# Surrogate-model predictions for materials that may not exist (not simulated directly)

crystal, space group, method, remark, estimated bandgap energy [eV]
Tb2Zr2O7, F-43m, ML-TASK, 4f levels left out, 4.7